Machine-learning estimates, not calculations

RuAl(110) on Si2N2O(110) (sinoite structure) by ML-estimated r²SCAN+rVV10 (remark: this method failed its lab check) -> work of separation W_sep 2.1 J/m²
Pnma NiGe(011) on Pnma Co2Si(100) by ML-estimated r²SCAN+rVV10 -> work of separation W_sep 3.6 J/m²
Pm-3m FeCo(110) on Fd-3m Ge(100) by ML-estimated r²SCAN+rVV10 (remark: this method failed a lab check: work of separation) -> work of separation W_sep 2.8 J/m²
PdAs2(111) (Pa-3) on top of InP(111)A (F-43m) by ML-estimated r²SCAN+rVV10 (remark: this method failed a lab check: work of separation) -> work of separation W_sep 1.8 J/m²
LaGa2(10-12) (P6/mmm) on top of Ca4P2O(001) (I4/mmm) by ML-estimated r²SCAN+rVV10 (remark: this method failed a lab check: work of separation) -> work of separation W_sep 1.3 J/m²
LaCd(110) (Pm-3m) on top of Nb2GaC(0001) (P63/mmc) by ML-estimated r²SCAN+rVV10 -> work of separation W_sep 2.9 J/m²
P21/c Ca3WO6(001) on Fm-3m PbSe(110) by ML-estimated r²SCAN+rVV10 -> work of separation W_sep 0.7 J/m²
Cd(0001) on ZnF2(110) (rutile structure) by ML-estimated r²SCAN+rVV10 (remark: this method failed a lab check: a work of adhesion's change between two substrates) -> work of separation W_sep 0.5 J/m²
CdCN2(01-12) (R-3m) on top of Bi2OS2(001) (P4/nmm) by ML-estimated r²SCAN+rVV10 -> work of separation W_sep 0.4 J/m²
Cmcm ZrSi(001) on F-43m BN(110) by ML-estimated r²SCAN+rVV10 (remark: this method failed a lab check: work of separation) -> work of separation W_sep 1.7 J/m²
Ni3Ge(100) (Pm-3m) on top of Ti9Se2(010) (Pbam) by ML-estimated r²SCAN+rVV10 -> work of separation W_sep 4.1 J/m²
Nb2Se(100) (C2/m) on top of Pt3Te4(0001) (R-3m) by ML-estimated r²SCAN+rVV10 -> work of separation W_sep 1.1 J/m²
Nb2AlC(10-10) (P63/mmc) on top of BP(110) (F-43m) by ML-estimated r²SCAN+rVV10 (remark: this method failed a lab check: work of separation) -> work of separation W_sep 2.2 J/m²
Nb3B4(001) (Immm) on top of AlB2(0001) (P6/mmm) by ML-estimated r²SCAN+rVV10 -> work of separation W_sep 4.8 J/m²
LaCu2(0001) (P6/mmm) on top of Nb3Sn(111) (Pm-3n) by ML-estimated r²SCAN+rVV10 -> work of separation W_sep 3.7 J/m²
Im-3m Na(111) on Fm-3m Rh(111) by ML-estimated r²SCAN+rVV10 -> work of separation W_sep 1.7 J/m²
NiSb(10-11) (P63/mmc) on top of HfMo2(100) (Fd-3m) by ML-estimated r²SCAN+rVV10 -> work of separation W_sep 3.9 J/m²
Cmcm FeAl6(001) on Fm-3m Al(100) by ML-estimated r²SCAN+rVV10 -> work of separation W_sep 1.9 J/m²
P4/nmm LaOF(001) on Fd-3m ZnGa2O4(100) by ML-estimated r²SCAN+rVV10 -> work of separation W_sep 2.3 J/m²
Pm-3m NdCd(110) on Fm-3m MgO(100) by ML-estimated r²SCAN+rVV10 (remark: this method failed a lab check: work of separation) -> work of separation W_sep 0.7 J/m²
NbP(001) (I41md) on top of SrSn(010) (Cmcm) by ML-estimated r²SCAN+rVV10 -> work of separation W_sep 1.7 J/m²
Pm-3m ScAl3(110) on I-42d CuInS2(101) by ML-estimated r²SCAN+rVV10 (remark: this method failed a lab check: work of separation) -> work of separation W_sep 1.7 J/m²
NiSb2(101) (Pnnm) on top of Rh2S3(100) (Pbcn) by ML-estimated r²SCAN+rVV10 (remark: this method failed a lab check: work of separation) -> work of separation W_sep 1.7 J/m²
YSi2(10-11) (P6/mmm) on top of LaFeO3(100) (Pnma) by ML-estimated r²SCAN+rVV10 (remark: this method failed a lab check: work of separation) -> work of separation W_sep 1.4 J/m²